Estimates from a network trained on simulations for real and hypothetical materials (not calculations)

With ML-r2SCAN+rVV10, we obtain for orthorhombic SnAg4HfSe6 (Cmc2_1) a hole density of states mass of 2.0 m_e. With ML-r2SCAN, we obtain for orthorhombic Zn2Ag3Au3 (Amm2) a rms Fermi velocity of 12 ×10⁵ m/s.